Machine-learning estimates, not calculations

When Fm-3m Cs2PbCl6(111) on Fm-3m LiI(111) is calculated with ML-estimated r2SCAN+rVV10, the ideal work of separation (W_sep) is 0.36 J/m2.

When a film of Ba(110) on scheelite-structured BaWO4(101) is calculated with ML-estimated r2SCAN+rVV10 (remark: this method failed a lab check: a work of adhesion's change between two substrates), the separation work is 0.67 J/m2.